# ML estimates for materials that may not exist

NbIr$_3$/β-Ga$_2$O$_3$(001) contact
functional: ML-r²SCAN with HSE06 band edges
remark: this method failed a lab check
n-type Schottky barrier: 0.60 eV

CGaLa (C2/m)
functional: ML-r²SCAN
bulk modulus: 78 GPa

NdO$_2$Rb (R$\bar{3}$m)
functional: ML-r²SCANh
ε$_{inf}$: 3.42

BiCrGeO$_5$ (Fmm2), oxygen interstitial ($\mathrm{O_{i}}$)
functional: ML-r²SCAN with HSE06 band edges
remark: further charges may be stable
(1+/0) charge transition level above the VBM: 0.78 eV

Al$_3$RuSc$_2$ (P6$_3$/mmc)
functional: ML-r²SCAN
remark: without LO-TO splitting
top zone-centre optical mode: 412 cm-1

C$_3$N$_3$Sr$_3$V (P6$_3$/m)
functional: ML-r²SCAN
estimated electronic band gap: 0.68 eV

P4132 Mo3Al2C(110) on F-43m CdS(110)
functional: ML-r²SCAN+rVV10 with HSE06 band edges
remark: this method failed a lab check
n-type Schottky barrier: 0.05 eV

As$_2$BCsKLi (11$\bar{2}$) (P2/m)
functional: ML-r²SCAN+rVV10
γ$_{surf}$: 0.34 J/m²

GdSi2PdS2O12 (C2/c), (010) surface
functional: an ML model of the study of adsorption in HSE06 (starting from r²SCAN's structures)
OH adsorption energy (HSE06): 1.19 eV

La$_3$Ni gate on SiO$_2$
functional: ML-r²SCAN
remark: a learned potential made the glass; this method failed a lab check
gate electrode EWF: 3.10 eV

V$_2$Ga$_5$/InGaAs$_2$(001) contact
functional: ML-r²SCAN with HSE06 band edges
remark: this method failed a lab check
n-type Schottky barrier: -0.02 eV

CaLiP (P$\bar{6}$), at 300 K
functional: ML-r²SCAN
isotope-pure lattice thermal conductivity (LTC): 5.5 W/(m K)

junction between Si$_{1-x}$Ge$_x$ (x = 0.96875) and GaP, (001) orientation, at the in-plane lattice constant of Si$_{0.75}$Ge$_{0.25}$
functional: ML-HSE06 + SOC
remark: this method failed a lab check
conduction-band offset (GaP minus Si$_{0.03125}$Ge$_{0.96875}$): -0.02 eV

non-crystalline Si33Sb6Te61 (at.%)
functional: ML-r²SCAN
remark: a learned potential made the glass
ε(0): 12.2

TiSi$_2$(010) (Fddd) on a Cs(110) substrate
functional: ML-r²SCAN+rVV10
remark: this method failed a lab check
interface separation energy: 0.83 J/m²

Ba$_2$GaO$_6$Ta (Fm$\bar{3}$m)
functional: ML-PBE0
remark: without LO-TO splitting
top zone-centre optical mode: 807 cm-1